Predictions of a model fitted to DFT for possibly hypothetical materials:

With ML-RPBE, we obtain for a (001) slab of Ir4 La8 Sr1 [#12] an adsorption energy of atomic hydrogen at the GGA-RPBE level of -0.57 eV.

With ML-RPBE, we obtain for a (112) slab of Al1 Au3 Cu1 [#63] an E_ads of OH (RPBE) of -0.43 eV.

With ML-RPBE, we obtain for a (101̄0) slab of Co3 Nb1 O14 Si2 Sr3 [#150] an adsorption energy of atomic sulfur at the GGA-RPBE level of 0.34 eV.

Calculations on a (211) slab of Al1 La1 O3 [#221] with an ML model of the study of adsorption in HSE06+D4 (starting from r2SCAN's structures) yield an O adsorption energy (HSE06+D4) of 2.10 eV.

Calculations on a (111) slab of Pd1 Pt9 Ru2 [#123] with ML-RPBE yield an adsorption energy of atomic oxygen at the GGA-RPBE level of 0.54 eV.

Calculations on a (112̄0) slab of Ga1 Si6 W1 [#156] with an ML model of the study of adsorption in HSE06+D4 (starting from r2SCAN's structures) yield an OH adsorption energy (HSE06+D4) of -1.30 eV.

Calculations on a (001) slab of As2 Cu1 Y1 [#129] with ML-RPBE yield an adsorption energy of atomic hydrogen at the GGA-RPBE level of -0.20 eV.

Calculations on a (112) slab of As2 Ni1 Pt1 Y1 [#129] with ML-r²SCAN yield an oxygen adsorption energy calculated with the r²SCAN functional of -0.05 eV.

Calculations on a (0001) slab of Al3 Ge1 Pd3 Pt1 [#146] with ML-r²SCAN yield a fluorine adsorption energy calculated with the r²SCAN functional of -1.20 eV.

With ML-r²SCAN, we obtain for a (112̄0) slab of B4 Ga1 In3 Mn4 [#160] an oxygen adsorption energy calculated with the r²SCAN functional of -1.01 eV.

With ML-r²SCAN, we obtain for the (010) surface of NdNiMg4 [Cmcm] a NH₃ adsorption energy using the regularized-restored SCAN (r²SCAN) functional of -0.81 eV.

Calculations on the (110) surface of RuAg [Pm-3m] with an ML model of the study of adsorption in HSE06+D4 (starting from r2SCAN's structures) yield a H adsorption energy (HSE06+D4) of -0.74 eV.

With ML-RPBE, we obtain for a (110) slab of Li1 Pb1 Rh2 [#225] an adsorption energy of atomic carbon at the GGA-RPBE level of 1.45 eV.

With ML-RPBE, we obtain for a (101̄) slab of As1 Co1 Ir1 Sb5 [#12] an adsorption energy of atomic hydrogen at the GGA-RPBE level of -0.14 eV.

With ML-BEEF-vdW, on RPBE's structures, we obtain for the (101) surface of Pt4Si [P21/m] a S adsorption energy (BEEF-vdW) of -1.22 eV.

Calculations on a (0001) slab of C1 Ni1 [#166] with ML-r²SCAN yield a hydrogen adsorption energy calculated with the r²SCAN functional of -0.41 eV.